ML-DFT-r2SCAN gives the hexagonal GaV₂Ti₂C₃(0001) surface (P6₃/mmc) a surface energy of 2.35 J/m2. ML-DFT-r2SCAN gives the cubic Ga₃Sc(100) surface (Pm-3m) a surface energy of 1.01 J/m2. ML-DFT-r2SCAN gives hexagonal Rh₄Al₃Mn₃Ti₄ (P6₃/mmc) a bulk modulus of 149 GPa. ML-r²SCAN+rVV10 predicts that amorphous Ge36Sb23Ta6Hf35 (remark: a learned potential made the glass) has a density of 9.97 g/cm³. ML-r²SCAN+rVV10 predicts that monoclinic Ca₂Sb₂Te₅ (Cm) has a mean lattice thermal conductivity with one isotope of each element at 300 K by the Boltzmann equation in r2SCAN of 1.42 W/(m K). ML-r²SCANh gives monoclinic MgLaNiSbO₆ (P2₁) a static dielectric constant of 14.3. ML-DFT-HSE06 predicts that amorphous Si74Ti26 oxynitride with 28% N (remark: a learned potential made the glass) has a predicted gap with tail states of 3.09 eV. ML-r²SCAN+rVV10 predicts that BL BeIn₂S₄ (SG #186) (remark: this method failed a lab check) has a work of separation of 0.381 J/m². ML-DFT-HSE06 gives F_S in monoclinic NbS₄ (C2/c) (remark: further charges may be stable) a transition level above valence band (0/-1) of 0.48 eV. ML-DFT-r2SCAN gives the monoclinic Ga₄Rh₂LaCa₃Sr₂Si₆(132) surface (C2/m) a work function of 3.58 eV. ML-DFT-r2SCAN predicts that Ba2Sr4Tb6N11 (R3m) has a shear modulus of 55 GPa. ML-r²SCAN+rVV10 with HSE06 band edges gives P-6m2 GaSe(0001) on F-43m HfPdSn(110) a valence offset (film less substrate) of -0.91 eV. ML-r²SCAN+rVV10 with HSE06 band edges predicts that an AgScSe₂(10-14)/ZnGeN₂(010) heterostructure has a valence offset (film less substrate) of 1.54 eV. ML-DFT-r2SCAN gives Cs2Mo2O7 (Cmce) a predicted band gap of 4.23 eV. ML-r²SCAN+rVV10 gives a-Al₀.₆₆Y₀.₂Ge₀.₁₄O₁.₅₇ (remark: a learned potential made the glass) a formation energy of -3.12 eV/atom. ML-DFT-HSE06 predicts that Vac_Se in monoclinic La₃YSe₆ (P2₁/m) (remark: further charges may be stable) has a transition level above valence band (+1/0) of 1.48 eV.